Q: What does ML-r²SCAN give for Ge(001) contacted by Sn4As3?
A: The γ_int is 0.5 J/m².

Task: estimate the ML-r²SCAN result for YPd3 on CdTe(001).
Answer: γ_int 0.3 J/m²